Values estimated by a neural network for real and hypothetical materials.

Formula	Symmetry	Method	Interband ε_2 at 1 eV
Ca2Pt3AgGe4	P-4m2	ML-r²SCAN	36
Pt₂RhNi₃	P4/mmm	ML-r²SCAN	49
Sn₃Rh₆SrSi	P6̄m2	ML-r²SCAN	35
YAs₃	Pm3̄m	ML-r2SCAN+rVV10	34
WZr₂C₃	Pnma	ML-r²SCAN	30
PtRhY₂Si₄	Amm2	ML-r²SCAN	24
InPd₂La	P6₃/mmc	ML-r²SCAN	21
AlCuZr₄C₂	P42₁2	ML-r²SCAN	33
NaBaSe₂	P4/nmm	ML-r²SCAN	0.42
AgY₂Ac₂Te₃	P4/nmm	ML-r2SCAN+rVV10	17
Pm5SiAg4Au2	P42/mmc	ML-r²SCAN	36
Zr₄Ta₂Sr	P4mm	ML-r²SCAN	42
IrRhSrSi₂	I4̄m2	ML-r²SCAN	21
Zr5WRu6	P6/mmm	ML-r²SCAN	37
BiGaSr₂Sb₂	P3̄m1	ML-r²SCAN	12
CuPdCo	P4/nmm	ML-r²SCAN	43